1. Pd<sub>2</sub>Cu<sub>5</sub> [C2/m], interchange of one Cu atom and one Pd atom, charge: 0: ML-DFT-r2SCAN close anti-site pair energy 0.04 eV
2. LaAg7Cr5 [Imm2]: ML-DFT-r2SCAN G 35.8 GPa
3. Hg0.3125Mg0.6875S/In0.625Al0.25Ga0.125As0.25P0.75 on GaAs(001): ML-HSE06 + spin-orbit coupling (remark: this method failed a lab check) CBM of In<sub>0.625</sub>Al<sub>0.25</sub>Ga<sub>0.125</sub>As<sub>0.25</sub>P<sub>0.75</sub> relative to Hg<sub>0.3125</sub>Mg<sub>0.6875</sub>S 0.43 eV
4. Pd<sub>3</sub>B/Ge(111) contact: ML-DFT-r2SCAN interfacial energy -0.03 J/m2
5. Zr(10-10)–1L-antimonene interface: ML-r²SCAN+rVV10 unrelaxed work of separation W<sub>sep</sub> 5.14 J/m2
6. Al<sub>0.0625</sub>Ga<sub>0.9375</sub>As<sub>0.5625</sub>Sb<sub>0.4375</sub>/AlAsSb (Sb content 31.25%) heterojunction grown on In<sub>0.25</sub>Al<sub>0.75</sub>As(001): ML-HSE06 + spin-orbit coupling (remark: this method failed a lab check) VBM of Al<sub>0.0625</sub>Ga<sub>0.9375</sub>As<sub>0.5625</sub>Sb<sub>0.4375</sub> relative to AlAs<sub>0.6875</sub>Sb<sub>0.3125</sub> 0.54 eV
7. NaInPbClF<sub>4</sub> [P4/nmm], temp. 300 K: ML-DFT-r2SCAN phonon thermal conductivity of the isotopically pure crystal 1.03 W/mK
8. Ta<sub>2</sub>AlZn<sub>3</sub>Fe<sub>18</sub> [P-31m], (10-11) facet: ML-DFT-r2SCAN work function Φ 4.21 eV